The numbers that follow are not calculations or measurements: all are machine-learned estimates of what the specified method would give. Some random noise has been added.

For reference, the surrogate HSE06 E$_{bind}$ (> 0 is attractive) for neutral pair from neutral constituents for a Pt–P defect pair ($\mathrm{Pt_{i}}$–$\mathrm{P_{Y}}$) in C-type Y$_{2}$O$_{3}$ is about 3.3 eV.
[surrogate HSE06] The binding energy for neutral pair from neutral constituents (positive means attraction) for a P-for-O substitution paired with an Ag-for-Cu substitution in cuprous oxide (Pn-3m) is 0.1 eV.
For a single As atom replacing Si at the tantalum digermanide (CrSi2 type)/silicon(110) interface (remark: an idealized interface), the surrogate r²SCAN bulk-to-interface segregation energy is -0.68 eV.
For one Ag atom in an interstitial position at the interface between calcium monosilicide and silicon(110) (remark: an idealized interface), the surrogate r²SCAN segregation energy (best interface site versus semiconductor bulk, negative values favour pile-up) is -1.1 eV.
Estimated total complex binding energy (summed formation energies of the neutral constituents minus that of the neutral cluster) for a dopant-vacancy complex of composition N2Se2V in diamond cubic elemental silicon (surrogate HSE06): 11.0 eV.
The entry for interstitial W where amorphous PrYO3 meets germanium(100) (remark: an idealized interface; a learned potential made the glass) records the surrogate r²SCAN dopant segregation energy as about -3.8 eV.
According to surrogate HSE06, the complex binding energy (neutral defects, isolated defects minus complex) for Re on Ge's site next to Sb on Si's site in zinc-blende SiGe (F-43m, an ordered alloy) equals about 1.2 eV.
Modelling substitutional In on the Si site at the interface of SiGe(100) with an overlayer of niobium disilicide (CrSi2 type) (remark: an idealized interface) with surrogate r²SCAN, one finds that the best-site segregation energy (interface minus semiconductor interior) is -0.6 eV.
When the Re–Fe complex (Re_{Al}–Fe_{i}) in corundum (alumina) is treated with surrogate HSE06, the binding energy for neutral pair from neutral constituents (positive means attraction) is about 1.4 eV.
What does surrogate HSE06 give for the pair binding energy (neutral pair from neutral constituents, positive means attraction) of S on N's site next to interstitial C in BN (F-43m)? 2.3 eV.
